| formula | symmetry | theory | incompressibility [GPa] |
|---|---|---|---|
| Na4InO (sodium indium oxide) | F-43m | ML-r2SCAN | 20.5 |